compound & space group & system & functional & formation energy of a pair of neighbouring anti-site defects [eV] \\
\hline
Co₂Ni & Pnma & Ni_Co + Co_Ni antisite pair, charge: 0 & ML-DFT (r2SCAN) & 0.09 \\
MnZrS4 & P2/m & Mn and Zr on each other's sites, charge: 0 & ML-r2SCAN+rVV10 & 0.03 \\
Cu₄Er₆S₁₆SeSi₂ & P1 & Cu_Se + Se_Cu antisite pair, charge: 0 & ML-DFT (r2SCAN) & 2.33 \\
Ag₂Mn & P6₃/mmc & Ag_Mn + Mn_Ag antisite pair, charge: 0 & ML-DFT (r2SCAN) & -0.02 \\
FeMnSc & Pnma & Fe_Mn + Mn_Fe antisite pair, charge: 0 & ML-DFT (r2SCAN) & 0.01 \\
AuNiY₂ & P4/mmm & Au_Ni + Ni_Au antisite pair, charge: 0 & ML-DFT (r2SCAN) & 0.20 \\
Pt2VAl & Fm-3m & Al and V on each other's sites, charge: 0 & ML-DFT (r2SCAN) & 0.35 \\
Hf₂RuTa₃ & R3̄m & Ru_Ta + Ta_Ru antisite pair, charge: 0 & ML-DFT (r2SCAN) & 0.71 \\
SnNb2F6 & C2/c & Sn and Nb on each other's sites, charge: 0 & ML-DFT (r2SCAN) & 3.46 \\
Ca3Sb4O6F6 & I-43m & Sb and Ca on each other's sites, charge: 0 & ML-DFT (r2SCAN) & 1.88 \\
GaLaO₆Te & P3̄1c & La_Te + Te_La antisite pair, charge: 0 & ML-DFT (r2SCAN) & 5.74 \\
Ti2Si & I4/mcm & Ti and Si on each other's sites, charge: 0 & ML-DFT (r2SCAN) & 4.07 \\
copper(II) tungstate & P1̄ & Cu_W + W_Cu antisite pair, charge: 0 & ML-DFT (r2SCAN) & 3.29 \\
BaZn2As2 & P4/nmm & As and Zn on each other's sites, charge: 0 & ML-DFT (r2SCAN) & 2.58 \\
Li3BiTe & I4/mmm & Bi and Te on each other's sites, charge: 0 & ML-r2SCAN+rVV10 & 0.75 \\
Co7GaN2 & P4/mmm & Co and Ga on each other's sites, charge: 0 & ML-DFT (r2SCAN) & 0.89 \\
AuCu₃Y₄ & Pmm2 & Cu_Au + Au_Cu antisite pair, charge: 0 & ML-DFT (r2SCAN) & 0.10 \\
C₂FeSc & Amm2 & Fe_Sc + Sc_Fe antisite pair, charge: 0 & ML-DFT (r2SCAN) & 3.95 \\
CdNi3Se4 & P-4m2 & Cd and Ni on each other's sites, charge: 0 & ML-r2SCAN+rVV10 & 0.17 \\
NiPmTh₂ & Cmcm & Pm_Th + Th_Pm antisite pair, charge: 0 & ML-DFT (r2SCAN) & 0.07 \\
SmRhSi3 & I4mm & Si and Rh on each other's sites, charge: 0 & ML-DFT (r2SCAN) & 1.49 \\
Al₂SnV & I4/mmm & Sn–V antisite pair, charge: 0 & ML-DFT (r2SCAN) & 1.88 \\
Cu₂GaZn & Pmmn & Zn_Ga + Ga_Zn antisite pair, charge: 0 & ML-DFT (r2SCAN) & 0.14 \\
La6Mg23Sb & Fm-3m & La and Mg on each other's sites, charge: 0 & ML-DFT (r2SCAN) & 1.72 \\